Output of a DFT surrogate for known or invented materials (not simulated directly):

Calculations on orthorhombic gadolinium thorium germanide GdThGe6 (Ama2) with ML-DFT (r2SCAN) yield a maximum on-site magnetic moment of 7.2 μ_B.
With ML-hybrid DFT (HSE06), we obtain for monoclinic bismuth manganese indium sulfide BiMnIn2S6 (P21/m) an estimated minimum direct band gap with spin-orbit coupling of 1.53 eV.